{"formula": "LuCu2ScO2Se2", "sg": "P4mm, no. 99", "xc": "ML-r2SCAN meta-GGA", "optical dielectric constant calculated with r2SCAN": 8.3}
{"formula": "sillenite Bi12TiO20", "xc": "ML-r2SCANh", "ε∞": 5.43}
{"formula": "AuCN2", "sg": "P6_3/mmc, no. 194", "xc": "ML-r2SCAN and HSE06", "ε∞": 4.75}
{"formula": "Ga2SeS5", "sg": "P1", "xc": "ML-HSE06, on the structure from r2SCAN+rVV10", "high-frequency dielectric constant (HSE06)": 5.55}
{"formula": "Pb9ZrO11", "sg": "P4, no. 75", "xc": "ML-r2SCAN meta-GGA", "optical dielectric constant calculated with r2SCAN": 5.89}
{"formula": "BiRhO3", "sg": "C2/m, no. 12", "xc": "ML-r2SCAN meta-GGA", "ε∞": 9.1}
{"formula": "AsInO3", "sg": "P63/mmc", "xc": "ML-r2SCAN meta-GGA", "ε∞": 3.96}
{"formula": "GaS (gallium monosulfide)", "sg": "R3m, no. 160", "xc": "ML-r2SCAN and r2SCAN+rVV10", "ε∞": 6.05}
{"formula": "Li2PrYFe2H12", "sg": "I-4m2, no. 119", "xc": "ML-r2SCAN meta-GGA", "ε∞": 5.27}
{"formula": "AgGaS2 (AGS)", "sg": "R-3m, no. 166", "xc": "ML-r2SCAN meta-GGA", "ε∞": 9.3}
{"formula": "DyPS4", "sg": "I4_1/acd, no. 142", "xc": "ML-r2SCAN meta-GGA", "ε∞": 5.63}
{"formula": "La5AlSi2O13", "sg": "P21/m", "xc": "ML-r2SCAN meta-GGA", "ε∞": 3.66}
{"formula": "Tb3LuMnAl4S13", "sg": "Pmmn, no. 59", "xc": "ML-r2SCAN and HSE06", "ε∞": 5.63}
{"formula": "Zn2VN3", "sg": "Cc", "xc": "ML-r2SCAN meta-GGA", "optical dielectric constant calculated with r2SCAN": 8.4}
{"formula": "In2SiO5", "sg": "C2/m, no. 12", "xc": "ML-r2SCAN meta-GGA", "optical dielectric constant calculated with r2SCAN": 3.48}
{"formula": "K8Na3Tl3PbBr16", "sg": "C2/c, no. 15", "xc": "ML-HSE06 hybrid DFT", "ε∞": 3.06}
{"formula": "MgBe3Te4", "sg": "Pm, no. 6", "xc": "ML-HSE06 hybrid DFT", "ε∞": 6.32}
{"formula": "Pb3CaPdO6", "sg": "R-3c, no. 167", "xc": "ML-HSE06 hybrid DFT", "ε∞": 6.11}
{"formula": "LiAl4Si2Ge3As3", "sg": "P3m1", "xc": "ML-r2SCAN meta-GGA", "optical dielectric constant calculated with r2SCAN": 10.5}
{"formula": "CsSnBr4", "sg": "I4/mcm, no. 140", "xc": "ML-HSE06 hybrid DFT", "ε∞": 3.35}
{"formula": "Sr4MnO5", "sg": "I4/m, no. 87", "xc": "ML-HSE06, on the structure from r2SCAN+U", "ε∞": 3.63}
{"formula": "Y3TiO6", "sg": "P1, no. 1", "xc": "ML-r2SCAN meta-GGA", "ε∞": 4.42}
{"formula": "Ra6Ga2GeO12", "sg": "C2, no. 5", "xc": "ML-HSE06 hybrid DFT", "ε∞": 3.58}
{"formula": "CuTiF6 (copper(II) hexafluorotitanate)", "sg": "P-1, no. 2", "xc": "ML-HSE06 hybrid DFT", "ε∞": 2.47}
{"formula": "Ba3Ti2O7", "sg": "P-1, no. 2", "xc": "ML-r2SCANh", "ε∞": 4.04}
{"formula": "GaTaO4", "sg": "I41md", "xc": "ML-HSE06 hybrid DFT", "ε∞": 4.38}
{"formula": "La2Zn3Cd3Si6N14", "sg": "Cm, no. 8", "xc": "ML-r2SCAN meta-GGA", "optical dielectric constant calculated with r2SCAN": 5.64}
{"formula": "MnFeV4O12", "sg": "C2", "xc": "ML-r2SCAN+U and HSE06", "ε∞": 4.18}
{"formula": "Rb3AlO3", "sg": "C2/m, no. 12", "xc": "ML-HSE06 hybrid DFT", "ε∞": 2.65}
{"formula": "HoHfN2O8F", "sg": "P4/nmm, no. 129", "xc": "ML-HSE06 hybrid DFT", "ε∞": 2.87}
{"formula": "NaCdBSe3", "sg": "Cc", "xc": "ML-HSE06 hybrid DFT", "ε∞": 4.94}
{"formula": "Bi3Te4S10Br5", "sg": "C2/m, no. 12", "xc": "ML-HSE06 hybrid DFT", "ε∞": 7.89}